According to ML-r2SCAN+rVV10, AgAsS (space group R-3m) has an incompressibility K of 45 GPa.